To the reader: each result here is what a machine-learned model estimates the named functional would give, not a calculation or measurement. Some random noise has been added.

Q: What is the ML-estimated r2SCAN+rVV10 work of adhesion (energy per area to part the interface into relaxed surfaces, leaving the impurity where the energy is lower) for the Na(110)-on-rock salt-type TaN(001) interface carrying Cl at an areal density of 1.7 nm^-2 (remark: this method has passed no lab check, and failed one on pairs that react)? A: about 0.9 J/m².
Applied to Tl(0001) on MgF2(101) (rutile structure) with 4.9 atoms of B per square nanometre where the two meet (remark: not checked against measurements), ML-estimated r2SCAN gives the relaxed film-substrate work of separation as 0.1 J/m2.
The ML-estimated r2SCAN number for the relaxed separation work (lower of the values for leaving the impurity on the film or on the substrate) of the Cd(0001)-on-Al-ended 211 MAX-type Ti2AlN(0001) interface carrying S at 7.5 atoms per nm² (remark: not checked against measurements) is 0.2 J/m2.
Based on ML-estimated r2SCAN+rVV10, the relaxed separation work (lower of the values for leaving the impurity on the film or on the substrate) for a layer of Ba(110) on a substrate of Co2Si-type Ni2Si(210) with 10.5 atoms of O per square nanometre sandwiched between them (remark: this method has passed no lab check, and failed one on pairs that react) is estimated at 0.73 J/m2.
In the case of the Tl(0001)/rock salt-type KBr(001) stack with Mg at an areal density of 8.6 nm^-2 between the layers (remark: this method failed a lab check: a work of adhesion's change between two substrates), the relaxed work of separation (impurity left on the energetically preferred surface) from ML-estimated r2SCAN+rVV10 is 0.13 J/m2.
For the relaxed work of separation (cost per unit area of detaching the film, with the impurity on the more favourable face) of the Ta(110)/tetragonal zirconia-type HfO2(101) boundary decorated with H at a coverage of 1 ML (remark: this method failed a lab check: a work of adhesion's change between two substrates), ML-estimated r2SCAN+rVV10 yields 1.0 J/m².
Applied to the TiN(001)/Hf-ended SrHfO3(101) (orthorhombic perovskite structure) interface after the addition of C at 12.1 atoms per nm² (remark: this method failed a lab check: a work of adhesion's change between two substrates), ML-estimated r2SCAN+rVV10 gives the work of adhesion (energy per area to part the interface into relaxed surfaces, leaving the impurity where the energy is lower) as 0.96 J/m².
The ML-estimated r2SCAN+rVV10 data give the relaxed separation energy per unit area for an interface holding Cr impurities at 1.0e15 cm⁻² between Ni(111) and Pt-ended PtCoO2(0001) (delafossite structure) (remark: this method has passed no lab check, and failed one on pairs that react) as 5.1 J/m2.
We consider an overlayer of Cr(110) on lithium niobate-type LiTaO3(10-10) with 9.2e14 S atoms per square centimetre at the buried interface (remark: this method failed a lab check: a work of adhesion's change between two substrates), for which the ML-estimated r2SCAN+rVV10 relaxed adhesion energy (work per area to split the interface, minimized over which surface keeps the impurity) is 0.13 J/m2.
As for the Al(111)/SrF2(110) (fluorite structure) boundary decorated with 2.8 O atoms per square nanometre (remark: this method failed a lab check: a work of adhesion's change between two substrates), the interfacial work of separation (both surfaces relaxed, impurity retained by the one that binds it more strongly) with ML-estimated r2SCAN+rVV10 comes out at 0.5 J/m2.
According to ML-estimated r2SCAN, the relaxed work of adhesion for an overlayer of W(110) on baddeleyite-type HfO2(001) with 8.8e14 atoms/cm² of N at the buried interface (remark: not checked against measurements) equals about 0.8 J/m².
Checked the ML-estimated r2SCAN relaxed work of separation (impurity left on the energetically preferred surface) for the Au(111)/Ti-ended TiB2(0001) (aluminium diboride structure) stack with 1.8e14 atoms/cm² of Cl between the layers (remark: not checked against measurements) and got about 3.1 J/m2.
